Source of all values: a machine-learned model estimating the named method's output, not calculations or measurements. Some random noise has been added.

Our ML-estimated hybrid DFT (HSE06) estimate of the pair binding energy for neutral defects (> 0 is attractive) for the complex formed by the Ga vacancy and a Cr interstitial defect in gallium monophosphide is 4.8 eV.
In the ML-estimated hybrid DFT (HSE06) description of a Na–Pt defect pair (Na_i–Pt_i) in hexagonal BN, the binding energy (positive if they attract) (between neutral defects) is 2.6 eV.
Q: What is the ML-estimated hybrid DFT (HSE06) Eb (> 0 is attractive) for neutral defects for a pair made of a Fe-for-Zn substitution and a Ta interstitial defect (Fe_Zn–Ta_i) in zinc selenide (ZnSe)? A: 2.73 eV.
We consider Mn on In's site next to interstitial Pd in bixbyite In2O3 (Ia-3), for which the ML-estimated hybrid DFT (HSE06) complex binding energy for neutral defects (isolated defects minus complex) is 1.14 eV.
The ML-estimated hybrid DFT (HSE06) pair binding energy for neutral pair from neutral constituents (energy cost of separating the pair) for Au on W's site next to interstitial Sc in 2H-WS2 (P63/mmc) is 3.6 eV.
The ML-estimated hybrid DFT (HSE06) data give the binding energy (positive if they attract) (between neutral defects) for Sb on O's site next to interstitial Cr in Si2N2O (Cmc21) as 4.6 eV.
The entry for the (Br$_{O}$–Li$_{i}$) defect complex in o-HfO$_2$ (Pca2$_1$) records the ML-estimated hybrid DFT (HSE06) association energy (> 0 is attractive) for neutral defects as -0.2 eV.
Estimated binding energy (positive if they attract) (between neutral defects) for O on Sb's site next to Pd on Ga's site in zinc-blende GaSb (F-43m) (ML-estimated hybrid DFT (HSE06)): about 0.5 eV.
For reference, the ML-estimated hybrid DFT (HSE06) pair binding energy for neutral defects (isolated defects minus complex) for the gold–indium complex (Auᵢ–In(Ge)) in rutile germania is 1.1 eV.
Going by ML-estimated hybrid DFT (HSE06), the pair binding energy (neutral defects, isolated defects minus complex) for the Li-Na pair (Li_Si–Na_Zr) in zircon-type ZrSiO4 should be 2.5 eV.
The ML-estimated hybrid DFT (HSE06) functional places the pairing energy (neutral pair from neutral constituents, energy released on pairing) for carbon on the arsenic site neighboring cadmium on the aluminum site in AlAs at 0.31 eV.
As for the phosphorus-cobalt pair (P_Y–Co_i) in cubic Y2O3, the binding energy of the complex (neutral pair from neutral constituents, isolated defects minus complex) with ML-estimated hybrid DFT (HSE06) comes out at 3.4 eV.
